These calculated values have been blurred a little, so none is exact.

For the boron–sodium complex (B_{Si}–Na_{i}) in α-quartz silica (#154) (remark: the host may rearrange around B_Si–Na_i(-2); some electrons of B_Si–Na_i(-2) may be the host's own), the transition level ε(0/2-) measured from the VBM at the approximate HSE level of theory is about 7.5 eV.
The approximate HSE prediction for the transition level ε(2+/0) measured from the VBM of interstitial H next to interstitial H in ZrSiO4 (I41/amd) is about 4.3 eV.
For the metastable transition level ε(-/2-) measured from the VBM for the lutetium–magnesium complex (Lu_{Hf}–Mg_{Hf}) in monoclinic hafnium oxide (remark: the host may rearrange around Lu_Hf–Mg_Hf(-1)), the approximate HSE value is about 2.1 eV.
The approximate r²SCAN functional places the upper bound on the 3D migration barrier for N migration by the interstitial mechanism in SnO2 (P42/mnm, rutile, charge +3) at about 0.8 eV.
For the sodium–sodium complex (Na_{Zn}–Na_{Zn}) in zinc-blende ZnS (#216), the pair binding energy for neutral pair from neutral constituents (positive = bound) expected from approximate HSE is about 1.9 eV.
In this work, the segregation energy with respect to a bulk site for P substituting for Si in plane 1 of the interface between Si0.5Ge0.5 and amorphous Ti0.62(Si,Ge)0.38 (site 4, 2 Ti and 3 Ge neighbors, sample 1) at the approximate r2SCAN (VASP, relaxed, force limit: 0.01) level is -1.10 eV.
Next is the carbon–fluorine complex (C_{S}–F_{S}) in 2H-molybdenum disulfide (#194), where approximate HSE puts the pair binding energy for neutral pair from neutral constituents (positive = bound) at 0.66 eV.
The short answer is that the approximate HSE transition level ε(+/0) measured down from the CBM for Ge on Si's site next to interstitial Cu in diamond cubic Si (Fd-3m) is -0.08 eV.
Checked the approximate r²SCAN energy at the top of the highest solute-atom jump for F migration by the vacancy mechanism in Ga2O3 (C2/m, β-phase, on O's site, paired with a vacancy of O, charge +3) (remark: The guest and the vacancy have formal charges of one sign, so they may repel, and be kept together only by the definition) and got 1.8 eV.
For the pair binding energy for neutral pair from neutral constituents (positive = bound) for Ga on Si's site next to N on C's site in 4H-SiC (P63mc), the approximate HSE value is 4.00 eV.
